# Estimates from a network trained on simulations for real and hypothetical materials (not calculations)

We ran ML-HSE06 on CuCdTiO4 in Imma and found that its estimated VBM–CBM gap is 3.21 eV.
When aluminum iron cobalt germanide (Al₇Fe₃Co₈Ge₃) in Pnma is calculated with ML-r2SCAN, the G-modulus is 97 GPa.